Estimates, from a fitted model

For each compound: ML-estimated band gap [eV]; ML-estimated heat of formation [eV/at.]; ML-estimated volume modulus [GPa]
LiCa2Tl2Si5HO15 is 4.7, -2.72, 73
Sr3SnSe2I6 is 1.9, -1.50, 20.8
Pb5Se2I6 is 1.9, -0.57, 19.9
K6Rb2Pd3WSe10 is 1.6, -0.97, 19.0
Cs0.7Rb0.3Br is 6.9, -2.09, 15.5
AgSe2 is 0.9, -0.08, 56
hexagonal V0.7Mo0.3Cl3 (P6_3/m) is 2.0, -1.38, 15.3
BaEr2Si3S0.7O9.3 is 5.1, -3.39, 111
ZnGeP1.98As0.02 is 2.0, -0.28, 79
YbAs4HS12 is 2.0, -0.36, 17.3
KMn2BSe6 is 1.6, -0.65, 24.3
Ta1.95V0.05S3 is 0.40, -1.19, 113
orthorhombic Li0.09Zn0.5Ge1.91Ga0.5N3 (Cmc2_1) is 3.1, -0.37, 153
Au7O5Cl11 is 1.7, -0.25, 29.4
tetragonal BeSiP2 (I-42d) is 2.0, -0.50, 105
In2Mg2Se5 is 2.1, -1.00, 38.8
K2Zn5N3.76Si0.24 is 1.8, -0.27, 86
SrMg2GaAs3 is 1.1, -0.82, 49.0
Mg0.09Mn0.91N2Si is 3.7, -1.06, 183
Cs2CeAg3S4 is 1.8, -1.18, 34.4
Bi1.83Sb0.17Te1.7Se1.3 is 0.24, -0.21, 41.3
Cr2P4Se13 is 1.0, -0.30, 23.7
Y2Sn2S2O5 is 2.8, -2.54, 122
tetragonal Tl4PtF6 (P4/mnc) is 2.4, -1.62, 34.9